Surrogate-model predictions

We ran ML-estimated hybrid DFT (HSE06) on F on O's site next to Sb on Y's site in cubic Y2O3 in Ia-3 and found that its binding energy (positive if they attract) (F_O(+1) + Sb_Y(0) → F_O–Sb_Y(+1)) is 0.42 eV.

When C on Zn's site next to Si on Se's site in zinc-blende ZnSe in F-43m is calculated with ML-predicted hybrid DFT (HSE06), the binding energy (positive if they attract) (C_Zn(+2) + Si_Se(-1) → C_Zn–Si_Se(+1)) is 2.09 eV.

When the Si_Hf–F_i pair in HfSiO4 in I4_1/amd, No. 141 is calculated with ML-estimated hybrid DFT (HSE06), the binding energy (positive if they attract) (Fermi level at mid-gap) is 0.58 eV.

When the La_Ga–Ga_i pair in GaN is calculated with estimated hybrid DFT (HSE06), the binding energy (positive if they attract) (Fermi level at the conduction band's bottom) is 0.52 eV.